Neural-network predictions for real and hypothetical materials.

tetragonal intermetallic FeCu₃ (P4/mmm) / ML-DFT (r2SCAN) / plasma frequency ωp: 5.83 eV
Ba2Nb2O7 (C2/m) / ML-DFT (r2SCAN) / bulk modulus B: 54 GPa
amorphous S79Zn21 oxide / ML-r2SCAN+rVV10 (remark: a learned potential made the glass) / formation energy per atom (E_form): -1.75 eV per atom
Cu2ZnGeTe2Se2 (C2) / ML-r2SCAN+rVV10 / mean κ_lat at room temperature with no phonon–isotope scattering (r2SCAN phonon BTE): 6.7 W/m-K
Pd₂Ge(101̄0)/BaI₂(100) interface / ML-r2SCAN+rVV10 with HSE06 band edges (remark: this method failed a lab check) / electron Schottky barrier: 1.70 eV
In₀.₉₃₇₅Al₀.₀₆₂₅As₀.₆₈₇₅Sb₀.₃₁₂₅/In₀.₄₃₇₅Al₀.₄₃₇₅Ga₀.₁₂₅Sb interface on a (001) In₀.₁₈₇₅Al₀.₈₁₂₅Sb substrate / ML-HSE06+SOC (remark: this method failed a lab check) / valence band lineup (In₀.₉₃₇₅Al₀.₀₆₂₅As₀.₆₈₇₅Sb₀.₃₁₂₅ measured from In₀.₄₃₇₅Al₀.₄₃₇₅Ga₀.₁₂₅Sb): -0.19 eV
cubic ordered Na₀.₈Li₀.₂Cl (P4̄3m) / ML-DFT (r2SCAN) (remark: without LO-TO splitting) / highest optical phonon frequency at Γ: 298 cm⁻¹
La2Ni3 on Ge(111) / ML-r2SCAN with HSE06 band edges (remark: this method failed a lab check) / electron Schottky barrier: 0.49 eV
rhombohedral CaIrB₂O₆ (R3̄) / ML-DD-r2SCANH with spin-orbit coupling / predicted VBM–CBM gap: 2.46 eV
monoclinic C₁₇H₁₇NO₃ (P2₁/m) / ML-r2SCAN+rVV10 / electron effective mass: 6.5 mₑ
amorphous Ge24Sb35Se41 / ML-r2SCAN+rVV10 (remark: a learned potential made the glass) / density (d): 5.24 g/cm3
triclinic CsInTeO₃NaCl (P1̄), temperature: 300 / ML-DFT (r2SCAN) / mean κ_lat at room temperature with no phonon–isotope scattering (r2SCAN phonon BTE): 0.72 W/m-K
trigonal titanium zirconium nitride (TiZr₂N₄) (P3̄m1) / ML-DFT (r2SCAN) / formation energy from the elements: -1.62 eV per atom
Sr₀.₅Ba₀.₅TiO₃/CaZrO₃ interface on a (001) Y₀.₅Bi₀.₅Ga₀.₇₅Lu₀.₂₅O₃ substrate / an ML model of a dielectric-dependent hybrid+SOC (remark: this method failed a lab check) / conduction band lineup (CaZrO₃ measured from Ba₀.₅Sr₀.₅TiO₃): 2.20 eV
cubic intermetallic Cu₂MnZn (Fm3̄m) / ML-DFT (r2SCAN) / electrical resistivity at 300 K: 7.1 μΩ-cm
trigonal titanium tin boride (Ti₁₀Sn₆B) (P3̄1m), neutral vacancy on the B sublattice, boron-rich environment / ML-DFT (r2SCAN) / ΔEf: 1.67 eV
Ir/AlGaN₂(101̄0) contact / ML-DFT (r2SCAN) / γ_int: 2.66 J m⁻²
trigonal Al₃₄GdBAs₃₆ (P3m1) / ML-DFT (r2SCAN) / bulk modulus B: 75 GPa
tetragonal zinc cobalt selenide (Zn₃CoSe₄) (I4̄2m) / ML-DFT (r2SCAN) / static dielectric constant: 9.6
Mg5Y2Sn4 (P2/m) / ML-DFT (r2SCAN) / formation energy from the elements: -0.37 eV per atom
hexagonal iridium oxide (IrO) (P6₃/mmc), single Ir ↔ O site swap, charge: 0 / ML-DFT (r2SCAN) / formation energy of a close antisite pair: 3.80 eV
monoclinic Cu₆TeSe₂ (C2/c), antisite Cu on the Te sublattice / ML-DD-RSH-CAM (remark: further charges may be stable) / (0/-) CTL above the VBM: 0.42 eV
CaTe₂(0001) (P3̄m1) covered by Os(0001) / ML-r2SCAN+rVV10 (remark: this method failed a lab check) / work of interfacial separation: 1.85 J m⁻²
orthorhombic lanthanum gold indium germanide (LaAuIn₃Ge) (Cmcm) / ML-DFT (r2SCAN) / shear modulus G: 24.0 GPa